Properties predicted by machine learning

ZrNiAl2 (Cmcm, #63) by ML-DFT (r2SCAN) → minimum principal-axis bare plasma energy ħω_p,min 3.0 eV
La2Sb5 (Pmmn, #59) by ML-DFT (r2SCAN) → minimum principal-axis bare plasma energy ħω_p,min 0.7 eV